Estimates, from a fitted model

compound | ML-estimated band gap energy [eV]
LiGaTe₀.₆S₁.₄ is 3.21
I₄O₂₀Rb₂S₃ is 4.03
InSb0.46As0.54 is 0.13
Lu4SnGe2SeS11 is 2.21
RbMg₂BBr₂O₃ is 6.60
cesium palladium sulfide CsPdS₄ is 1.65
SrCaAg2P2 is 1.08
C₀.₉₂Ir₀.₀₈ is 2.50